Machine-learning estimates, not calculations

When a vacancy of O next to interstitial Cu in α-quartz SiO2 is calculated with ML-HSE06, the binding energy at E_F = the conduction band's bottom is 0.86 eV.
We ran ML-predicted HSE06 on a complex of K on the Ga site and Mo substituting for Ga in β-Ga2O3 (remark: shallow levels aren't counted) and found that its ε(0/-1) above the valence band maximum is 2.76 eV.
We ran surrogate HSE06 on a complex of the In_Si substitutional defect and N at an interstitial site at nearest-neighbour separation in diamond cubic Si (remark: shallow levels aren't counted) and found that its 0/-1 ionization level above the VBM is 1.12 eV.
When the nearest-neighbour pair of O at an interstitial site and Fe occupying one Hf site in monoclinic HfO2 (space group P21/c) is calculated with ML-estimated HSE06, the binding energy (positive if they attract) (Fe_Hf(-1) + O_i(0) → Fe_Hf–O_i(-1)) is 0.36 eV.
When interstitial Cr atoms [+3] in GeO2 (space group P42/mnm) (rutile) is calculated with estimated r2SCAN, the activation energy for migration is 1.66 eV.
We ran ML-estimated HSE06 on a complex of N at a Si site and a Li_i interstitial in 4H-SiC and found that its binding energy (positive if they attract) (N_Si(+1) + Li_i(+1) → N_Si–Li_i(+2)) is 0.21 eV.
We ran ML-HSE06 on the K interstitial with Na substituting for Zn as its nearest neighbour in wurtzite ZnO (space group P63mc) and found that its pair binding energy (Na_Zn(-1) + K_i(+1) → Na_Zn–K_i(0)) is 0.69 eV.
We ran ML-HSE06 on a complex of lithium on the indium site and a Co_i interstitial in zinc-blende InP and found that its binding energy of the complex formed via Li_In(-2) + Co_i(+1) → Li_In–Co_i(-1) is 1.14 eV.
We ran estimated HSE06 on boron on the indium site paired with nitrogen substituting for oxygen in bixbyite In2O3 (remark: shallow levels aren't counted) and found that its ε(+4/+3) measured down from the conduction band edge is 1.68 eV.
When the Ti-on-Ga substitution in the first coordination shell of the H_i defect in wurtzite GaN is calculated with ML-HSE06 (remark: shallow levels aren't counted), the +2/0 level, VBM-referenced is 2.05 eV.
We ran ML-predicted HSE06 on La on the Si sublattice with substitutional Fe on the Si site as its nearest neighbour in zircon-type HfSiO4 and found that its fixed-charge binding energy (q = -2) is -0.13 eV.
When S on the N sublattice adjacent to the Re_B substitutional defect in cubic BN is calculated with ML-HSE06, the binding energy (positive if they attract) (Re_B(+1) + S_N(+1) → Re_B–S_N(+2)) is -0.93 eV.
When a complex of a single Si atom replacing N and one Ca atom in place of a host Al atom at nearest-neighbour separation in wurtzite AlN (space group P63mc) is calculated with ML-predicted HSE06, the binding energy when E_F lies at mid-gap is 0.01 eV.
We ran ML-HSE06 on the Hf_W-N_i pair in bulk 2H-WS2 and found that its pair binding energy for a Fermi level at the valence band's top is 1.06 eV.
When Te_O–V_O pair in charge state 0 in ZrO2 (monoclinic) is calculated with estimated HSE06, the kinetic barrier to long-range diffusion is 3.08 eV.
When F_int^+1 in θ-Al2O3 is calculated with ML-estimated r2SCAN, the kinetic barrier to long-range diffusion is 1.31 eV.
We ran ML-HSE06 on Bi migration by the interstitial mechanism in ZnS (space group F-43m) (zinc-blende, charge +1) and found that its migration barrier is 0.84 eV.
We ran ML-predicted HSE06 on a complex of B on the Ti site and substitutional Y on the Ti sublattice in rutile TiO2 and found that its complex binding energy, B_Ti(+1) + Y_Ti(-1) → B_Ti–Y_Ti(0) is 1.07 eV.
When a complex of Cu substituting for Si and an extra, interstitial F atom in Si2N2O (space group Cmc21) is calculated with surrogate HSE06 (remark: shallow levels aren't counted), the ε(+1/0) referenced to the valence band edge is 0.35 eV.
We ran ML-predicted HSE06 on a complex of an extra, interstitial Be atom and a K atom at an interstitial site in C (space group Fd-3m) (remark: shallow levels aren't counted) and found that its position of the 0/-1 level above the VBM is 5.11 eV.
We ran surrogate HSE06 on a nearest-neighbor pair of a C interstitial and Be substituting for Mo in bulk 2H-MoS2 and found that its binding energy for Be_Mo(-2) + C_i(+1) → Be_Mo–C_i(-1) is 3.42 eV.
When the Re_Zn-K_i pair in zinc-blende ZnSe is calculated with surrogate HSE06, the binding energy of the complex formed via Re_Zn(+2) + K_i(+1) → Re_Zn–K_i(+3) is -0.6 eV.
When a Zn atom occupying a Ge site beside an Al atom occupying a Ge site in alpha-Ge is calculated with estimated HSE06 (remark: shallow levels aren't counted), the transition level below conduction band (-1/-2) is 0.47 eV.
When mobile interstitial Si [+1] in GaAs (space group F-43m) (zinc-blende) is calculated with surrogate r2SCAN, the diffusion barrier is 0.82 eV.
When the O monovacancy in the first coordination shell of one Nb atom in place of a host In atom in InGaZnO4 (space group P2/m) (an ordered alloy) is calculated with surrogate HSE06, the binding energy (positive if they attract) (between neutral defects) is -0.2 eV.
When one Sc atom in place of a host Ti atom directly beside Mn on the Sr sublattice in tetragonal SrTiO3 (space group I4/mcm) is calculated with surrogate HSE06, the binding energy (positive if they attract) (Mn_Sr(+2) + Sc_Ti(-1) → Mn_Sr–Sc_Ti(+1)) is 0.14 eV.
We ran ML-predicted HSE06 on substitutional germanium on the magnesium sublattice paired with tin in place of one magnesium atom in MgO (space group Fm-3m) (remark: shallow levels aren't counted) and found that its ε(+4/+2) − E_V is 3.26 eV.
When Ru_i in charge state +4 in rhombohedral LiTaO3 is calculated with surrogate HSE06, the migration barrier is 3 eV.
We ran estimated HSE06 on a complex of an In_Sn substitution and In in place of one Sn atom in litharge-type SnO (remark: shallow levels aren't counted) and found that its transition level above valence band (-1/-2) is 0.27 eV.